compound & symmetry & case & theory & remark & result \\
\hline
Si0.9375Sn0.0625/Si0.28125Ge0.59375Sn0.125 on Si0.5Ge0.5(001) & - & - & ML-HSE06 with spin–orbit coupling & this method failed a lab check & VBO (Si$_{0.9375}$Sn$_{0.0625}$ − Si$_{0.28125}$Ge$_{0.59375}$Sn$_{0.125}$) -0.7 eV \\
fcc Pt & - & gallium dissolved at low concentration & ML-r2SCAN & - & heat of solution with respect to the pure elemental solute -1.8 eV \\
La2MgN2 & I4/mmm & (112) surface & ML-r2SCAN & - & workfunction 2.4 eV \\
Zn4TeSe3 & P-43m & Ni on Zn's site & ML-r²SCAN+rVV10 with HSE06 band edges & further charges may be stable & charge-state transition level (0/-1) referenced to the VBM 1.6 eV \\
GdSi contact to AlN(10$\bar{1}$0) & - & - & ML-r²SCAN with HSE06 band edges & this method failed a lab check; 4f levels left out & Schottky barrier height for electrons 2.5 eV \\
ZrO$_{2}$(100) [P4$_{2}$/nmc] deposited on Pa(110) [I4/mmm] & - & - & ML-r²SCAN+rVV10 & this method failed a lab check & interfacial work of separation 2.2 J m⁻² \\
Bi$_{2}$Te$_{3}$ monolayer on a TaSe$_{2}$ electrode & - & - & ML-r²SCAN+rVV10 with HSE06 band edges & this method failed a lab check & Schottky barrier height for electrons 0.3 eV \\
triclinic InGd$_{7}$H$_{8}$Br$_{8}$N$_{8}$ & P$\bar{1}$ & - & ML-r²SCAN+rVV10 & - & elastic shear modulus 15 GPa \\
orthorhombic SnTbCl$_{5}$ & P2$_{1}$2$_{1}$2$_{1}$ & (110) face & ML-r2SCAN & - & surface energy σ 0.1 J m⁻² \\
rhombohedral NbHfSi$_{2}$N$_{5}$ & R3m & (0001) face & ML-r²SCAN+rVV10 & - & ionization potential 5.4 eV \\
Cu host with Bi solute at T = 450 K & - & - & ML-r2SCAN & - & ΔG$_{seg}$ (bulk → GB) -1.0 eV \\
Os3Ba on amorphous SiO2 & - & - & ML-r2SCAN & a learned potential made the glass; this method failed a lab check & WF_eff 2.9 eV \\
monoclinic Sc$_{3}$YTe$_{6}$ & C2/m & (010) face & ML-r2SCAN & - & ionization potential 5.3 eV \\
HfN contact to Si(111), with segregated Ba & - & - & ML-r²SCAN with HSE06 band edges & this method failed a lab check & Schottky barrier height for electrons 0.5 eV \\
monoclinic TaMgLaBaO$_{6}$ & Pc & (111) face & ML-r2SCAN & - & surface energy σ 1.3 J m⁻² \\
amorphous Mg0.9Ge0.1O1.1 on Ga2AsP & - & - & ML-r²SCAN with hybrid band edges & a learned potential made the glass; this method failed a lab check & CBO (Mg$_{0.9}$Ge$_{0.1}$O$_{1.1}$ − Ga$_{2}$AsP) 1.0 eV \\
wurtzite-structured BeO(11$\bar{2}$0) covered by Au(111) & - & - & ML-r²SCAN+rVV10 & this method failed a lab check & interfacial work of separation 0.5 J m⁻² \\
amorphous silicon-antimony-tellurium-selenium (10 at.% Si, 9 at.% Sb, 63 at.% Te and 18 at.% Se) & - & - & an ML model of a learned potential & - & density (d) 5.1 g/cm³ \\
monoclinic Ga$_{2}$Ag$_{2}$TeS$_{3}$ & C2 & (100) face, from the bulk band edges & ML-HSE06 & - & ionization potential 6.2 eV \\
amorphous Si-Y-Al-O (cation ratio Si:Y:Al = 50:32:18) & - & - & ML-HSE06 & a learned potential made the glass & estimated electronic gap counting tail states 5.7 eV \\
monoclinic Cd$_{5}$SrS$_{6}$ & C2/m & - & ML-HSE06 & - & high-frequency dielectric constant ε$_{∞}$ 6.6 \\
triclinic Yb(BrO$_{3}$)$_{3}$·2H$_{2}$O & P$\bar{1}$ & - & ML-r²SCAN+rVV10 & - & estimated bandgap 0.8 eV \\
monolayer WSSe (Se side down) on Rh(100) & - & - & ML-r²SCAN+rVV10 & - & unrelaxed interfacial cleavage energy 1.4 J m⁻² \\
Ga$_{2}$O$_{3}$(100) (β-gallia type) covered by Zr(0001) & - & - & ML-r²SCAN+rVV10 with HSE06 band edges & - & Schottky barrier height for electrons 0.1 eV \\
monoclinic Bi$_{2}$CaSrNa$_{6}$O$_{10}$ & C2 & - & ML-HSE06 & - & estimated bandgap 2.9 eV \\
Ge4Te3S & R3m & neutral Te vacancy, Te-rich & ML-r²SCAN+rVV10 & - & defect formation energy 1.7 eV \\
hexagonal TlIO$_{5}$C & P6$_{3}$/mmc & - & ML-r2SCAN & - & CBM effective mass 0.9 m0 \\
orthorhombic AlMg$_{2}$SbN$_{4}$ & Pmn2$_{1}$ & Al$_\text{Mg}$ defect & ML-r²SCAN with HSE06 band edges & further charges may be stable & charge-state transition level (+1/0) referenced to the VBM 3.0 eV \\
triclinic CuZn$_{2}$TeO$_{6}$ & P$\bar{1}$ & - & ML-r²SCAN and HSE06 & - & static dielectric constant 11 \\
Ca2CoRuGa4 & C2 & - & ML-r2SCAN & - & free-carrier plasma frequency 2.6 eV \\
orthorhombic Be$_{17}$Tc$_{2}$ & Fdd2 & - & ML-r2SCAN & - & resistivity ρ at 300 K 27 μΩ cm \\
RbK2Tl3Cl6 & C2/m & - & ML-r²SCAN+rVV10 & - & E$_{form}$ -1.7 eV atom⁻¹ \\